Approximate values: calculated results with some random noise added.

Method: approximate DFT (r2SCAN); property: E_b (B(Si)^-1 + O(N)^-1 -> (B(Si)-O(N))^-2, energy released on pairing); structure: B on Si's site next to O on N's site in Si2N2O (Cmc21); value: about -0.17 eV.
Estimated E_b (Ge(La)^-1 + N(O)^-1 -> (Ge(La)-N(O))^-2, energy released on pairing) for the N(O)–Ge(La) complex in hexagonal lanthanum(III) oxide (P-3m1, No. 164) (remark: the host may rearrange around Ge_La–N_O(-2)) (approximate DFT (r2SCAN)): about 0.23 eV.
Approximate hybrid DFT (HSE06) | the V(O)–Si(Al) complex in α-aluminium oxide (remark: Si_Al–v_O can rearrange into a lower defect) | E_b (Si(Al)^+1 + V(O)^+1 -> (Si(Al)-V(O))^+2, energy released on pairing) | -0.3 eV
The approximate PBE0 functional places the E_b (V(Hf)^-4 + H(i)^-1 -> (V(Hf)-H(i))^-5, energy released on pairing) for the H(i)–V(Hf) complex in monoclinic hafnium zirconate (Pc, No. 7, chemically ordered alloy) (remark: v_Hf–H_i(-5) may not be converged; v_Hf can rearrange into a lower defect) at about 0.05 eV.
The short answer is that the approximate PBE0 E_b (V(Al)^-3 + V(O)^+2 -> (V(Al)-V(O))^-1, energy released on pairing) for the V(O)–V(Al) complex in corundum (aluminium oxide) (remark: v_Al can rearrange into a lower defect) is about 3.47 eV.
Approximate hybrid DFT (HSE06) E_b (F(S)^0 + F(S)^+1 -> (F(S)-F(S))^+1, energy released on pairing) for the F(S)–F(S) complex in 2H-molybdenum(IV) sulfide (P6_3/mmc, No. 194): 0.5 eV.
For the P(S)–C(S) complex in molybdenite (molybdenum(IV) sulfide) (P6_3/mmc, No. 194), we find the approximate hybrid DFT (HSE06) E_b (Fermi energy at the valence band edge, energy released on pairing) to be about 0.53 eV.
For a system consisting of the H(i)–V(Sc) complex in C-type scandium(III) oxide (remark: the host may rearrange around v_Sc–H_i(+2); the host may rearrange around v_Sc(+2); a lower state of v_Sc(+2) may be missing), the approximate hybrid DFT (HSE06) E_b (Fermi level at the host's own trapped hole's level, energy released on pairing) is about 0.47 eV.
Going by approximate hybrid DFT (HSE06), the E_b (Fermi energy at the valence band edge, energy released on pairing) for the F(i)–Si(Ga) complex in monoclinic indium gallium zinc oxide (P2/m, No. 10, chemically ordered alloy) (remark: Si_Ga–F_i(+2) can rearrange into a lower defect; Si_Ga–F_i can rearrange into a lower defect; the host may rearrange around Si_Ga–F_i(+2); F_i can rearrange into a lower defect) should be -0.5 eV.
For Si on Hf's site next to Si on Hf's site in HfSiO4 (I41/amd), the E_b (Si(Hf)^-1 + Si(Hf)^-1 -> (Si(Hf)-Si(Hf))^-2, energy released on pairing) at the approximate DFT (r2SCAN) level of theory is 3.01 eV.
At the approximate PBE0 level, the E_b (Ga(Mg)^+1 + N(O)^+3 -> (Ga(Mg)-N(O))^+4, energy released on pairing) for Ga on Mg's site next to N on O's site in MgO (Fm-3m) (remark: Ga_Mg–N_O(+4) may not be converged) is about -0.75 eV.
Estimated E_b (Fermi level at the host's own trapped hole's level, energy released on pairing) for Y on La's site next to interstitial H in hexagonal La2O3 (P-3m1) (approximate hybrid DFT (HSE06)): 0.02 eV.
For the E_b (Fermi energy at mid-gap, energy released on pairing) for the Sn(Si)–C(Si) complex in diamond cubic elemental silicon, the approximate hybrid DFT (HSE06) value is about 0.28 eV.
For the E_b (Fermi energy at the conduction band edge, energy released on pairing) for the S(N)–S(N) complex in wurtzite gallium(III) nitride, the approximate hybrid DFT (HSE06) value is about -0.1 eV.
At the approximate hybrid DFT (HSE06) level, the E_b (Fermi energy at the conduction band edge, energy released on pairing) for the Be(Ga)–Be(Ga) complex in zinc blende gallium(III) antimonide (F-43m, No. 216) is -0.57 eV.
